In place of calculations or measurements, all entries below give a machine-learned model's estimate of what the named method would yield. Some random noise has been added.

For the complex formed when an extra N atom between lattice sites joins a vacancy with four As on neighbouring lattice sites in Ge (remark: all defects neutral), the incremental interstitial binding energy expected from surrogate HSE06 is 0.32 eV.
For a system consisting of a dopant-vacancy complex of composition BeMg3V in silicon, the surrogate HSE06 total binding energy (energy released on assembling the neutral cluster from isolated neutral defects) is 5.5 eV.
In surrogate HSE06, the pair binding energy (neutral charge states, negative if unbound) associated with a complex of one Ti atom in an interstitial position and O on the Ge sublattice at nearest-neighbour separation in germanium is 2.86 eV.
For reference, the surrogate HSE06 defect binding energy (pair and separate parts all uncharged, positive means bound) for a complex of vanadium on the Ge sublattice and a single Cu atom replacing Si at nearest-neighbour separation in SiGe, ordered as zinc blende (the real alloy is random) is 1.9 eV.
Surrogate HSE06 | the defect in germanium made by adding the Ag_i defect to a vacancy with one Sn on neighbouring lattice sites (remark: all defects neutral) | incremental interstitial binding energy | 3.2 eV
The pair stabilization energy (energy saved by combining two neutral defects into a neutral complex) for the nearest-neighbour configuration of one Cr atom in an interstitial position and a single Na atom replacing Ge in SiGe, ordered as zinc blende (the real alloy is random), according to surrogate HSE06, is 2.3 eV.
The surrogate HSE06 value of the binding energy for a defect pair in germanium with substitutional La on the Ge site next to Cd occupying one Ge site (remark: all defects neutral) is 1.37 eV.
At the surrogate HSE06 level, the pairwise binding energy for an interstitial Al atom directly beside an interstitial B atom in SiGe (remark: all defects neutral) is about 2.34 eV.
Checked the surrogate HSE06 binding energy (neutral pair relative to its separate neutral parts, positive if bound) for a complex of Ti substituting for Ge and P substituting for Ge at nearest-neighbour separation in germanium and got 1.12 eV.
